| compound | functional | remark | separation work [J m⁻²] |
|---|---|---|---|
| Pm-3m YAg(100) on P42/mnm SnO2(100), fit 2 | ML-r²SCAN+rVV10 | this method failed a lab check | 4.93 |
| rhombohedral IrF3 (10-14)/monoclinic SrBi2O4 (100) | ML-r²SCAN+rVV10 | this method failed a lab check | 1.56 |
| F-43m NbRuSb(110) on Fm-3m LiBr(100), fit 3 | ML-r²SCAN+rVV10 | this method failed a lab check | 0.56 |
| trigonal PtSe2 (0001)/L12 CuAu3 (110) | ML-r²SCAN+rVV10 | this method failed a lab check | 1.20 |
| cubic VN (100)/WC-type ZrTe (10-10), fit 4 | ML-r²SCAN+rVV10 | this method failed a lab check | 0.67 |
| Fd-3m YNi2(110) on P-4m2 AlGaAs2(100) [zincblende (110)] | ML-r²SCAN+rVV10 | this method failed a lab check | 2.52 |
| Pmmn TaNi3(010) on Cmcm YBO3(100) | ML-r²SCAN+rVV10 | this method failed a lab check | 1.97 |
| C15 ScNi2 (100)/cubic Si (110), fit 4 | ML-r²SCAN+rVV10 | this method failed a lab check | 3.70 |
| monoclinic TaSe3 (001)/cubic CaO (100) | ML-r²SCAN+rVV10 | this method failed a lab check | 0.40 |
| MAX-phase Ti2AlN (0001)/zircon-type HfSiO4 (110) | ML-r²SCAN+rVV10 | this method failed a lab check | 2.34 |
| monoclinic MoO2 (010)/monoclinic HfSe3 (001) | ML-r²SCAN+rVV10 | this method failed a lab check | 0.21 |
| hexagonal AlB2 (0001)/GaSe (0001) (P63/mmc) | ML-r²SCAN+rVV10 | this method failed a lab check | 0.30 |
| hexagonal Mg (0001)/cubic TaN (100) | ML-r²SCAN+rVV10 | this method failed a lab check | 1.44 |
| I4/mcm Mo2B(001) on F-43m GaP(100) | ML-r²SCAN+rVV10 | this method failed a lab check | 3.80 |
| antifluorite K2S (111)/orthorhombic GeS (100) | ML-r²SCAN+rVV10 | this method failed a lab check | 0.30 |
| orthorhombic Ag3Sn (100)/HgS (100) (Fm-3m) | ML-r²SCAN+rVV10 | this method failed a lab check | 1.08 |
| cubic Mg2Sn (110)/rhombohedral Al4C3 (0001) | ML-r²SCAN+rVV10 | this method failed a lab check | 0.57 |
| P4/mbm Mo3B2(201) on Fm-3m BaF2(110), fit 2 | ML-r²SCAN+rVV10 | this method failed a lab check | 0.70 |
| InSe (0001) (P-6m2)/monoclinic Nb2Se3 (10-1) | ML-r²SCAN+rVV10 | this method failed a lab check | 0.26 |
| hexagonal Ho (10-10)/rhombohedral SrZrN2 (10-14) | ML-r²SCAN+rVV10 | this method failed a lab check | 1.78 |
| Pm-3n Mo3Si(100) on P4/nmm LiOH(001) | ML-r²SCAN+rVV10 | this method failed a lab check | 0.75 |
| Fm-3m SrTe(100) on I-42m Cu2CdSnTe4(101) | ML-r²SCAN+rVV10 | this method failed a lab check | 0.45 |
| rhombohedral LiPb (11-20)/fcc Pd (111) | ML-r²SCAN+rVV10 | this method failed a lab check | 2.73 |
| bcc Nb (110)/δ-Ni2Si (001) | ML-r²SCAN+rVV10 | this method failed a lab check | 4.54 |
| Fm-3m Au(111) on I41/amd TaBO4(100) | ML-r²SCAN+rVV10 | this method failed a lab check | 0.59 |
| delafossite PtCoO2 (01-12)/cubic Si (111), fit 2 | ML-r²SCAN+rVV10 | this method failed a lab check | 2.69 |
| R-3m RbLuSe2(0001) on Fd-3m Ge(100) | ML-r²SCAN+rVV10 | this method failed a lab check | 0.41 |
| fcc Al (111)/SnSe (100) (Pnma) | ML-r²SCAN+rVV10 | this method failed a lab check | 0.57 |
| hexagonal WN (10-12)/cubic Ge (100), fit 2 | ML-r²SCAN+rVV10 | this method failed a lab check | 3.18 |
| rhombohedral SrCN2 (01-12)/hexagonal MoSe2 (0001), fit 2 | ML-r²SCAN+rVV10 | this method failed a lab check | 0.33 |
| trigonal PtS2 (0001)/tetragonal GeO2 (110) | ML-r²SCAN+rVV10 | this method failed a lab check | 0.32 |
| CrB-type NiB (111)/orthorhombic SrV2O6 (101) | ML-r²SCAN+rVV10 | this method failed a lab check | 0.85 |